Estimates, from a fitted model

Columns: ML-estimated fundamental gap [eV]; ML-estimated polycrystalline shear modulus [GPa]; ML-estimated bulk modulus K [GPa]; ML-estimated high-frequency dielectric constant; ML-estimated thermal conductivity k [W/(m K)]
Al0.21Fe0.79O2H, 2.31, 67, 150, 4.46, 5.8
RbNa6Pb2S2Br7, 2.87, 10.5, 18, 3.66, 0.51
Rb2LiNbTe4, 1.59, 5.7, 13, 5.2, 0.74
BaSrSeO (space group P4/nmm), 3.34, 24.5, 51, 4.26, 2.1
SrLi2GeO4, 5.73, 50.1, 90, 3.07, 3.5
K2Nb4Te4O19, 3.57, 32.7, 51, 4.40, 1.4
Co2C3Br7, 3.00, 6.7, 12, 3.89, 1.7
In0.4Bi0.6ClO, 3.15, 26.3, 49, 4.94, 1.3